Predictions of a model fitted to DFT for possibly hypothetical materials:

We ran ML-r2SCAN+rVV10 shifted to the HSE06 gap on AlPTe4 (space group P-42c) and found that its n_o(589 nm) is 3.60.
When CdCl2 (cadmium chloride) (space group P-3m1) is calculated with ML-r2SCAN+rVV10 shifted to the HSE06 gap, the n_o(589 nm) is 1.88.
We ran ML-r2SCAN shifted to the HSE06 gap on Sr3P2 (strontium phosphide) (space group P-3m1) and found that its n_o(589 nm) is 3.14.
We ran ML-r2SCAN+U shifted to the HSE06 gap on AmBaFe2O5 (space group P6_3/m) and found that its n_o(589 nm) is 2.34.
We ran ML-r2SCAN shifted to the HSE06 gap on Co2Sn3Te3 (space group R-3) and found that its n_o(589 nm) is 5.72.
When Pa(TeO4)2F (space group P-3m1) is calculated with ML-r2SCAN shifted to the HSE06 gap, the n_o(589 nm) is 1.91.
We ran ML-r2SCAN+rVV10 shifted to the HSE06 gap on Br5MgTl3 (space group I4/mcm) and found that its n_o(589 nm) is 2.18.
When BiBr6CsIn2 (space group R3) is calculated with ML-r2SCAN+rVV10 shifted to the HSE06 gap, the n_o(589 nm) is 2.24.
We ran ML-r2SCAN+rVV10 shifted to the HSE06 gap on Rb2SnCl6 (rubidium hexachlorostannate) (space group P4/mnc) and found that its n_o(589 nm) is 1.77.
We ran ML-r2SCAN shifted to the HSE06 gap on O4Rb2Sb (space group I4_1/a) and found that its n_o(589 nm) is 1.70.
When scheelite-type calcium selenate is calculated with ML-r2SCAN shifted to the HSE06 gap, the n_o(589 nm) is 1.81.
We ran ML-r2SCAN+rVV10 shifted to the HSE06 gap on CsGdTe2 (space group R-3m) and found that its n_o(589 nm) is 2.89.
When La4O13Si3Sr (space group P6_3) is calculated with ML-r2SCAN shifted to the HSE06 gap, the n_o(589 nm) is 1.85.
When HgI2 (mercuric iodide) (space group R-3m) is calculated with ML-r2SCAN shifted to the HSE06 gap+SOC, the n_o(589 nm) is 2.73.
When AlMoO6Ta (space group P4_2nm) is calculated with ML-r2SCAN+U shifted to the HSE06 gap, the n_o(589 nm) is 2.46.
We ran ML-r2SCAN shifted to the HSE06 gap on O6SSc2 (space group I-42m) and found that its n_o(589 nm) is 1.88.
When Cl6KPbSb (space group P-31c) is calculated with ML-r2SCAN shifted to the HSE06 gap+SOC, the n_o(589 nm) is 2.04.
When NaS4Y (space group P4/nbm) is calculated with ML-r2SCAN shifted to the HSE06 gap, the n_o(589 nm) is 2.74.
We ran ML-r2SCAN+U shifted to the HSE06 gap on Nd2NiO4 (space group I4/mmm) and found that its n_o(589 nm) is 2.21.
We ran ML-r2SCAN shifted to the HSE06 gap on CuF6InNa (space group P312) and found that its n_o(589 nm) is 1.43.
We ran ML-r2SCAN shifted to the HSE06 gap on LaNbO4 (lanthanum niobate) (space group I4_1/a) and found that its n_o(589 nm) is 2.09.
We ran ML-r2SCAN shifted to the HSE06 gap on Sr3SbN (space group P63/mmc) and found that its n_o(589 nm) is 3.38.
We ran ML-r2SCAN shifted to the HSE06 gap on K2O7Tl4 (space group P-31m) and found that its n_o(589 nm) is 2.50.